Neural-network predictions for known or invented materials (not calculations)

the W-Pd-Zn compound WPd$_5$Zn$_2$ (I4/mmm) was studied in ML-r2SCAN, where its formation energy from the elements equals -0.2 eV per atom.
TaPt$_3$ deposited on GaN(10-10) was studied in ML-r2SCAN, where its γ$_{int}$ equals 1.6 J/m^2.